ML estimates for real and hypothetical materials (not simulated directly)

Task: estimate the ML-r2SCAN+rVV10 with HSE06 band edges result for Al3Sc(111) bonded to brookite-type TiO2(110).
Answer: φ_Bn 0.25 eV

Task: estimate the ML-r2SCAN+rVV10 with HSE06 band edges result for In(101) bonded to Sc2Si2O7(111).
Answer: φ_Bn 1.91 eV

Q: What does ML-r2SCAN+rVV10 with HSE06 band edges give for Pd(001) bonded to WO3(010)?
A: The φ_Bn is 0.11 eV.

Task: estimate the ML-r2SCAN+rVV10 with HSE06 band edges result for Mo(110) bonded to Pb-terminated PbTiO3(100).
Answer: φ_Bn 0.69 eV

Task: estimate the ML-r2SCAN+rVV10 with HSE06 band edges result for TiAl(101) bonded to LiGaO2(100).
Answer: φ_Bn 0.92 eV

Q: What does ML-r2SCAN+rVV10 with HSE06 band edges give for Nb(110) on Sn-ended CaSnO3(010) (orthorhombic perovskite structure)?
A: The φ_Bn is 0.61 eV.

Q: What does ML-r2SCAN+rVV10 with HSE06 band edges give for W(110) on Ga2O3(01−12) (corundum structure)?
A: The φ_Bn is 0.86 eV.

Task: estimate the ML-r2SCAN+rVV10 with HSE06 band edges result for Ba(110) on BN(110) (zinc blende structure).
Answer: φ_Bn 1.68 eV

Q: What does ML-r2SCAN+rVV10 with HSE06 band edges give for Nb(110) bonded to CaSnO3(001)?
A: The φ_Bn is 0.11 eV.

Q: What does ML-r2SCAN+rVV10 with HSE06 band edges give for Cd(0001) bonded to LiGaO2(100)?
A: The φ_Bn is 1.74 eV.

Task: estimate the ML-r2SCAN+rVV10 with HSE06 band edges result for Bi(0001) on In2O3(11−20) (corundum structure).
Answer: φ_Bn -0.42 eV

Task: estimate the ML-r2SCAN+rVV10 with HSE06 band edges result for CuAu(101) bonded to ZnTiO3(10−14).
Answer: φ_Bn 1.55 eV

Q: What does ML-r2SCAN+rVV10 with HSE06 band edges give for Cu3Au(111) on LiTaO3(10−10) (lithium niobate structure)?
A: The φ_Bn is 1.56 eV.

Q: What does ML-r2SCAN+rVV10 with HSE06 band edges give for Rh(111) bonded to 4H-type SiC(11−20)?
A: The φ_Bn is 1.76 eV.

Q: What does ML-r2SCAN+rVV10 with HSE06 band edges give for Re(0001) bonded to CaTiO3(001)?
A: The φ_Bn is 0.17 eV.

Task: estimate the ML-r2SCAN+rVV10 with HSE06 band edges result for Pd(111) bonded to α-silicon nitride-type Si3N4(0001).
Answer: φ_Bn 4.38 eV

Task: estimate the ML-r2SCAN+rVV10 with HSE06 band edges result for Ag(001) bonded to MgF2(100).
Answer: φ_Bn 2.19 eV

Task: estimate the ML-r2SCAN+rVV10 with HSE06 band edges result for Rh(111) on In2O3(110) (bixbyite structure).
Answer: φ_Bn 0.09 eV

Q: What does ML-r2SCAN+rVV10 with HSE06 band edges give for Cu(001) on CaSnO3(001) (orthorhombic perovskite structure)?
A: The φ_Bn is 0.78 eV.

Q: What does ML-r2SCAN+rVV10 with HSE06 band edges give for Cu(111) bonded to bixbyite-type In2O3(110)?
A: The φ_Bn is 0.00 eV.

Q: What does ML-r2SCAN+rVV10 with HSE06 band edges give for Os(0001) bonded to GaN(10−10)?
A: The φ_Bn is 1.50 eV.

Task: estimate the ML-r2SCAN+rVV10 with HSE06 band edges result for Sn(100) bonded to NaTaO3(010).
Answer: φ_Bn 0.43 eV

Task: estimate the ML-r2SCAN+rVV10 with HSE06 band edges result for Pb(111) bonded to BeAl2O4(101).
Answer: φ_Bn 4.52 eV

Task: estimate the ML-r2SCAN+rVV10 with HSE06 band edges result for Zn(0001) on In2O3(110) (bixbyite structure).
Answer: φ_Bn -0.18 eV

Q: What does ML-r2SCAN+rVV10 with HSE06 band edges give for Al(001) bonded to NaF(001)?
A: The φ_Bn is 2.99 eV.

Q: What does ML-r2SCAN+rVV10 with HSE06 band edges give for Ag(001) bonded to TeO2(100)?
A: The φ_Bn is 1.46 eV.

Task: estimate the ML-r2SCAN+rVV10 with HSE06 band edges result for Au(001) on Ti-ended CaTiO3(010) (orthorhombic perovskite structure).
Answer: φ_Bn 0.86 eV

Q: What does ML-r2SCAN+rVV10 with HSE06 band edges give for TiAl(101) on Ta2O5(110) (B-type pentoxide structure)?
A: The φ_Bn is 0.75 eV.

Q: What does ML-r2SCAN+rVV10 with HSE06 band edges give for Fe(110) on PbO(001) (litharge structure)?
A: The φ_Bn is 0.56 eV.

Task: estimate the ML-r2SCAN+rVV10 with HSE06 band edges result for Pd(001) bonded to YTaO4(−111).
Answer: φ_Bn 2.40 eV

Q: What does ML-r2SCAN+rVV10 with HSE06 band edges give for Rh(111) on AlN(10−10) (wurtzite structure)?
A: The φ_Bn is 3.43 eV.